Output of a DFT surrogate for known or invented materials (not simulated directly):

ML-r2SCAN+rVV10 run on Ce3Bi21Te32 (space group Pmmn) finished: free-carrier plasma frequency = 0.99 eV
ML-hybrid DFT (HSE06) run on trigonal aluminum tungsten oxide (Al₂W₃O₁₂) (space group P31c), substitutional Mg impurity at the Al site (remark: further charges may be stable) finished: acceptor level (-/0) above Ev = 0.79 eV
ML-hybrid DFT (HSE06) run on monoclinic bismuth silver oxide (BiAgO₂) (space group C2/m) finished: predicted bandgap = 2.38 eV
ML-DFT (r2SCAN) run on a-Zn₀.₅₅W₀.₂₃Hf₀.₂₂O₁.₆₈ (remark: a learned potential made the glass) finished: static relative permittivity = 14.6
ML-r2SCAN+rVV10 run on a-Si₀.₆₅Al₀.₂₂B₀.₁₃O₁.₈₂₅ (remark: a learned potential made the glass) finished: modulus of elasticity in tension = 66 GPa
ML-r2SCAN+rVV10 run on single-layer WSSe (S side down) supported on Au(110) finished: unrelaxed W_sep = 0.76 J m-2
ML-hybrid DFT (HSE06) run on KCN4HO5 (space group Cc) finished: electronic contribution to the dielectric constant = 2.38
ML-r2SCAN+rVV10 run on a-Al₀.₇₂La₀.₂Y₀.₀₈O₁.₅ (remark: a learned potential made the glass) finished: modulus of elasticity in tension = 117 GPa
ML-r2SCAN+rVV10 run on amorphous Al55Si33Mo12 oxide (remark: a learned potential made the glass) finished: energy of formation = -2.99 eV atom⁻¹
ML-r2SCAN+rVV10 run on triclinic BSi₇ (space group P1), (11̄0) surface finished: ionization potential (IP) = 4.99 eV
ML-r2SCAN with HSE06 band edges run on ScNiGa2 on c-BN(001) (remark: this method failed a lab check) finished: ΦBn = 3.13 eV
ML-hybrid DFT (HSE06) run on Rb3NSeO3 (space group R3c), Rb vacancy (remark: further charges may be stable) finished: acceptor level (-/0) above Ev = 1.19 eV
ML-r2SCAN+rVV10 with HSE06 band edges run on tetragonal In₂SeSi (space group I4̄2d), Si interstitial, Δμ at the growth limit of lowest defect ΔHf (remark: further charges may be stable) finished: formation energy (EF = Eg/2) = 2.15 eV
ML-DFT (r2SCAN) run on tetragonal FS₂ScSr (space group I4̄), calculated at 300 K finished: isotope-pure lattice thermal conductivity (LTC) = 1.88 W/(m·K)
ML-r2SCAN+rVV10 run on single-layer ZrSe₃ supported on Zn(101̄0) finished: unrelaxed W_sep = 0.66 J m-2
ML-r2SCAN with HSE06 band edges run on trigonal AsBCdO₅ (space group P3₂21), vacancy on the B sublattice (remark: further charges may be stable) finished: donor level (0/+) above Ev = 1.73 eV